Throughout this document, values are a machine-learned model's estimates of what the named functional would produce, not calculations or measurements. Some random noise has been added.

ML-predicted HSE06 puts the total neutral-cluster binding energy for a vacancy whose nearest neighbours include two Zn and two Al in silicon at 5.5 eV.
Note that the ML-predicted HSE06 pairing energy (isolated neutral defects minus neutral pair, positive if bound) for Mg at a site normally held by Si and Sc at a site normally held by Si in adjacent positions in the Si lattice is about 2.3 eV.
Our ML-predicted HSE06 estimate of the neutral complex binding energy for a single Zr atom replacing Si with interstitial C as its nearest neighbour in SiGe is about 1.86 eV.
System: one Nb atom in an interstitial position at the buried interface of In-covered Si(111) (remark: an idealized interface); functional: ML-predicted r2SCAN; segregation energy per atom (most stable interface position minus a position inside the semiconductor): -0.9 eV.
In the case of SiGe with interstitial Na sitting right next to Bi occupying one Ge site (remark: all defects neutral), the binding energy from ML-predicted HSE06 is 0.02 eV.
Applied to a monovacancy with two Be and one Zn substituted in its first shell in Ge (Fd-3m), ML-predicted HSE06 gives the total binding energy (fully separated minus clustered, neutral charge states throughout) as 2.4 eV.
For the Mo interstitial added to a dopant-vacancy complex of composition SeV in Ge (Fd-3m), the ML-predicted HSE06 incremental binding energy (separate cluster and interstitial minus the combined complex, all neutral) is 2.6 eV.
Note that the ML-predicted r2SCAN+rVV10 interfacial work of separation for the Au(111)/B-ended TiB2(0001) (aluminium diboride structure) interface after the addition of B at a dose of 1.8e14 cm^-2 (remark: this method has passed no lab check, and failed one on pairs that react) is about 2.5 J/m2.
ML-predicted HSE06 interstitial binding energy (relative to the existing neutral cluster and a distant neutral interstitial, positive if bound) for the defect in Ge made by adding the F_i defect to the Ga2V complex: 3.0 eV.
The ML-predicted r2SCAN result for the interface segregation energy (referenced to the dopant inside the semiconductor, negative if the best interface site attracts it) of interstitial Ti placed at the amorphous SiO2-on-Si(001) interface (remark: an idealized interface; a learned potential made the glass) is 0.0 eV.
